{"compound": "Pr2Gd2Ge2O", "space_group": "I4/mmm", "method": "ML-r2SCAN", "elastic constant C11 [GPa]": 152}
{"compound": "MoRu3W2O12", "space_group": "#14", "method": "ML-r2SCAN", "elastic constant C11 [GPa]": 364}
{"compound": "Ba4Cu3YO9", "space_group": "Pm-3n", "method": "ML-r2SCAN", "elastic constant C11 [GPa]": 206}
{"compound": "Sr2TiSiO6", "space_group": "#167", "method": "ML-r2SCAN", "elastic constant C11 [GPa]": 363}
{"compound": "LaCr6P4", "space_group": "#187", "method": "ML-r2SCAN", "elastic constant C11 [GPa]": 201}
{"compound": "ordered Ti1.5Zr0.5C", "space_group": "#194", "method": "ML-r2SCAN", "elastic constant C11 [GPa]": 344}
{"compound": "Y4AlS3", "space_group": "#221", "method": "ML-r2SCAN", "elastic constant C11 [GPa]": 189}
{"compound": "MgRh7Sb2", "space_group": "#139", "method": "ML-r2SCAN", "elastic constant C11 [GPa]": 235}